Surrogate-model predictions

Calculations on Cl on C's site next to vanadium (V, which isn't a vacancy) on C's site in 4H-SiC (P63mc) with surrogate HSE06 hybrid DFT yield a binding energy (positive if they attract) (Cl_C(-1) + vanadium_C(-1) → Cl_C–vanadium_C(-2)) of 0.52 eV.

With surrogate HSE06 hybrid DFT, we obtain for the complex formed by a substitutional Ta impurity at the Hf site and interstitial vanadium in monoclinic hafnium(IV) oxide a binding energy (positive if they attract) (Ta_Hf(0) + vanadium_i(0) → Ta_Hf–vanadium_i(0)) of 0.65 eV.